Compound & Symmetry & System & Theory & Remark & Result \\
\hline
NbAs$_{2}$(001)/rhombohedral CuAlO$_{2}$(01-12) stack & - & - & ML-r2SCAN+rVV10 with HSE06 band edges & this method failed a lab check & electron barrier 1.31 eV \\
Hf$_{2}$Ta$_{2}$W$_{4}$O$_{21}$ & P-3m1 & - & ML-r2SCAN and r2SCAN+rVV10 & - & electronic permittivity 3.61 \\
amorphous Zn59Mo25Ge16 oxide & - & - & ML-r2SCAN meta-GGA & a learned potential made the glass & static dielectric constant 12.4 \\
Ca$_{3}$Mn$_{2}$O$_{6}$ (101) surface & I4/mmm & from the bulk band edges & ML-HSE06 hybrid DFT & - & ionization energy 4.89 eV \\
Co$_{2}$Fe$_{5}$Ga$_{4}$Sb$_{4}$ & R-3m & - & ML-r2SCAN meta-GGA & - & shear modulus 48.9 GPa \\
ZnIn2Te4 & I-4 & neutral Te vacancy, Te-rich & ML-r2SCAN+rVV10 & - & defect formation energy 2.01 eV \\
CaAgSb & Pnma & Ho-on-Ca substitution (Ho$_{\mathrm{Ca}}$) & ML-r2SCAN with HSE06 band edges & further charges may be stable; 4f levels left out & transition level above valence band (+1/0) 0.37 eV \\
Cu$_{2}$Sb deposited on AlN(000-1) & - & - & ML-r2SCAN with HSE06 band edges & this method failed a lab check & electron barrier 3.37 eV \\
Mg2Zn4C3O12 & Pca21 & (010) surface & ML-r2SCAN meta-GGA & - & surface energy 0.84 J/m2 \\
LaTiNbO$_{6}$ (012) surface & P1 & - & ML-r2SCAN meta-GGA & - & surface energy 0.93 J/m2 \\
K$_{2}$PdCl$_{6}$(111) covered by RuP$_{2}$(010) & - & - & ML-r2SCAN+rVV10 with HSE06 band edges & - & valence offset (film less substrate) 0.90 eV \\
K4HgCdTe2 & R-3m & - & ML-r2SCAN+rVV10 & - & bulk modulus 17.2 GPa \\
Ge/Si$_{0.96875}$Sn$_{0.03125}$ on a (001) Ge$_{0.9}$Sn$_{0.1}$ substrate & - & - & ML-HSE06 + spin-orbit coupling & this method failed a lab check & hole barrier from the first layer into the second 0.43 eV \\
La$_{2}$ZnO$_{4}$ (010) surface & Pnma & from the bulk band edges & ML-r2SCAN meta-GGA & - & ionization energy 4.72 eV \\
Co$_{2}$(PSe$_{4}$)F & C2/c & - & ML-r2SCAN+U & without LO-TO splitting & top optical phonon 534 cm-1 \\
Hf3GeS & Cmcm & neutral S vacancy, S-rich & ML-r2SCAN meta-GGA & - & defect formation energy 4.05 eV \\
Fm-3m CoSi2(111) on P42/mnm SnO2(110) & - & - & ML-r2SCAN+rVV10 with HSE06 band edges & this method failed a lab check & electron barrier -0.29 eV \\
Fe$_{2}$Pt$_{18}$Rh$_{16}$C$_{9}$ & I-42m & - & ML-r2SCAN meta-GGA & - & phonon-limited resistivity at 300 K 41.2 μΩ cm \\
ordered Si$_{0.6}$Ge$_{0.4}$ & I4$_{1}$/amd & - & ML-r2SCAN meta-GGA & - & mean linear thermal expansion at 300 K 4.6 ppm/K \\
Si$_{0.79}$P$_{0.16}$B$_{0.05}$O$_{0.71}$N$_{0.9}$ glass & - & - & ML-r2SCAN+rVV10 & a learned potential made the glass & Young's modulus 163 GPa \\
C$_{8}$H$_{7}$ClN$_{2}$ & P4/nnc & - & ML-HSE06 hybrid DFT & - & predicted band gap 3.86 eV \\
Zr$_{3}$Au deposited on InAlAs$_{2}$(110) & - & - & ML-r2SCAN meta-GGA & - & interface energy -0.25 J/m² \\
Si$_{0.68}$Al$_{0.19}$La$_{0.13}$O$_{1.06}$N$_{0.52}$ glass & - & - & ML-HSE06 hybrid DFT & a learned potential made the glass & predicted gap with tail states 4.44 eV \\
Li$_{2}$Se$_{2}$ & P6$_{3}$/mmc & lithium–selenium anti-site defect pair, charge: 0 & ML-r2SCAN+rVV10 & - & energy to exchange two nearby atoms 2.51 eV \\